Surrogate-model predictions

estimated r2SCAN+rVV10 gives Co2FeAl (100) grown on Hf3Al3C5 (0001) a work of separation of 3.95 J/m².
estimated r2SCAN+rVV10 gives Ba2OTe (001) grown on ScN (100) a work of separation of 0.4 J/m².
estimated r2SCAN+rVV10 gives Ir (110) grown on V6Si5 (011) a work of separation of 5.49 J/m².
estimated r2SCAN+rVV10 predicts that Na (110) grown on NiSb (10-10) has a work of separation of 1.25 J/m².
estimated r2SCAN+rVV10 gives Im-3m W(110) on P21/c Pd7Se2(001) a work of separation of 4.02 J/m².
estimated r2SCAN+rVV10 predicts that ZrGe (010) grown on Tm2O2S (01-11) (remark: this method failed a lab check: work of separation) has a work of separation of 1.54 J/m².
estimated r2SCAN+rVV10 predicts that Ni2B (211) grown on Cu3Ge (001) has a work of separation of 3.07 J/m².
estimated r2SCAN+rVV10 predicts that La2O2Te (101) grown on Mg2NF (101) has a work of separation of 0.92 J/m².
estimated r2SCAN+rVV10 predicts that Bi2S3 (100) grown on ZnIn2Se4 (100) has a work of separation of 0.2 J/m².
estimated r2SCAN+rVV10 predicts that Os(0001) on Si-ended Mo5Si3(110) (W5Si3 structure) (remark: this method has passed no lab check, and failed one on pairs that react) has a work of separation of 4.49 J/m².
estimated r2SCAN+rVV10 gives Nb (110)/GeO2 (110) (rutile structure) (remark: this method failed a lab check: a work of adhesion's change between two substrates) a work of separation of 2.41 J/m².
estimated r2SCAN+rVV10 predicts that Cd (0001)/Si3N4 (10−10) (α-silicon nitride structure) (remark: this method failed its lab check) has a work of separation of 1.13 J/m².
estimated r2SCAN+rVV10 predicts that W2B (101) grown on TaRu (110) has a work of separation of 5.66 J/m².
estimated r2SCAN+rVV10 predicts that Mg(0001) on W2C(101) (ζ-Fe2N structure) (remark: this method has passed no lab check, and failed one on pairs that react) has a work of separation of 2.66 J/m².
estimated r2SCAN+rVV10 gives TlCl (100) grown on Cu2ZnSnS4 (001) a work of separation of 0.47 J/m².
estimated r2SCAN+rVV10 predicts that Ge (100) grown on AlP (100) has a work of separation of 1.58 J/m².
estimated r2SCAN+rVV10 gives BaNiO3 (10-10) grown on NiF2 (101) a work of separation of 0.69 J/m².
estimated r2SCAN+rVV10 predicts that Pm-3m YPd3(100) on Pm-3m ScAl3(111) has a work of separation of 3.77 J/m².
estimated r2SCAN+rVV10 gives HfN (100) grown on NbO (100) a work of separation of 2.49 J/m².
estimated r2SCAN+rVV10 predicts that NbGa3 (001) grown on ThOS (001) (remark: this method failed a lab check: work of separation) has a work of separation of 1.59 J/m².
estimated r2SCAN+rVV10 predicts that La (001)/NaTaO3 (010) (orthorhombic perovskite structure) (remark: this method failed a lab check: a work of adhesion's change between two substrates) has a work of separation of 1.17 J/m².
estimated r2SCAN+rVV10 predicts that TbZn (110) grown on TaB2 (10-11) has a work of separation of 2.81 J/m².
estimated r2SCAN+rVV10 predicts that MoP (10-11) grown on KNdS2 (10-11) (remark: this method failed a lab check: work of separation) has a work of separation of 1.01 J/m².
estimated r2SCAN+rVV10 gives Ta2Se3 (10-1) grown on Be (0001) a work of separation of 0.41 J/m².